Formula	Functional	Remark	Schottky barrier height for electrons [eV]
CdF2(110) [Fm-3m] covered by LuIr2(110) [Fd-3m]	ML-r²SCAN+rVV10 with HSE06 band edges	this method failed a lab check	0.13
PbSe(100) [Fm-3m] covered by CuAu(001) [P4/mmm]	ML-r²SCAN+rVV10 with HSE06 band edges	this method failed a lab check	-0.26
BaZnO2(10-10) [P3121] covered by TiSe(10-10) [P63/mmc]	ML-r²SCAN+rVV10 with HSE06 band edges	this method failed a lab check	0.82
LuTaO4(010) [P2/c] covered by Ir(111) [Fm-3m]	ML-r²SCAN+rVV10 with HSE06 band edges	this method failed a lab check	1.50
BaWO4(001) [I41/a] covered by CoSi(100) [P213]	ML-r²SCAN+rVV10 with HSE06 band edges	this method failed a lab check	1.65
NiO(100) [Fm-3m] covered by Pt(111) [Fm-3m]	ML-r²SCAN+rVV10 with HSE06 band edges	this method failed a lab check	2.98
Ge(100) [Fd-3m] covered by Ti4O5(001) [I4/m]	ML-r²SCAN+rVV10 with HSE06 band edges	this method failed a lab check	0.87
YF3(010) [Pnma] covered by NiAl(110) [Pm-3m]	ML-r²SCAN+rVV10 with HSE06 band edges	this method failed a lab check	3.49
MgMoN2(0001) [P63/mmc] covered by IrO2(100) [P42/mnm], fit 2	ML-r²SCAN+rVV10 with HSE06 band edges	this method failed a lab check	1.61
Pmmn RuB2(110) on Pmn21 Cu3PSe4(010)	ML-r²SCAN+rVV10 with HSE06 band edges	this method failed a lab check	0.51
P6/mmm CoSn(10-10) on Cmcm CaSO4(010)	ML-r²SCAN+rVV10 with HSE06 band edges	this method failed a lab check	3.67
ZrS2(0001) [P-3m1] covered by NdHg(111) [Pm-3m]	ML-r²SCAN+rVV10 with HSE06 band edges	this method failed a lab check; 4f levels left out	0.20
4H SiC(10-10) covered by MnGa(001) [P4/mmm]	ML-r²SCAN+rVV10 with HSE06 band edges	this method failed a lab check	1.72
SrO(100) [Fm-3m] covered by Ti3Se4(11-20) [P63/m], fit 2	ML-r²SCAN+rVV10 with HSE06 band edges	this method failed a lab check	2.81
I4/mmm VNi3(001) on P63mc ZnO(11-20)	ML-r²SCAN+rVV10 with HSE06 band edges	this method failed a lab check	-0.06
P63/mmc Lu(10-10) on P-4m2 CdZnTe2(100) [zincblende (110)]	ML-r²SCAN+rVV10 with HSE06 band edges	this method failed a lab check	0.33
Fm-3m Pb(110) on Fm-3m BaF2(110)	ML-r²SCAN+rVV10 with HSE06 band edges	this method failed a lab check	3.09
InPO4(011) [Cmcm] covered by Pd(100) [Fm-3m]	ML-r²SCAN+rVV10 with HSE06 band edges	this method failed a lab check	1.71
Fm-3m Ni(110) on Cmcm SnSe(010)	ML-r²SCAN+rVV10 with HSE06 band edges	this method failed a lab check	-0.02
Cu2O(111) [Pn-3m] covered by LaS(100) [Fm-3m]	ML-r²SCAN+rVV10 with HSE06 band edges	this method failed a lab check	0.45
NdN(100) [Fm-3m] covered by Ba2Nb5O9(001) [P4/mmm]	ML-r²SCAN+rVV10 with HSE06 band edges	this method failed a lab check; 4f levels left out	-0.42
RbH(100) [Fm-3m] covered by TaO2(100) [P42/mnm]	ML-r²SCAN+rVV10 with HSE06 band edges	this method failed a lab check	3.16
RbNdSe2(0001) [R-3m] covered by ScAl3(110) [Pm-3m]	ML-r²SCAN+rVV10 with HSE06 band edges	this method failed a lab check; 4f levels left out	2.39
MnTe(10-12) [P63/mmc] covered by WN(10-10) [P-6m2]	ML-r²SCAN+rVV10 with HSE06 band edges	this method failed a lab check	0.98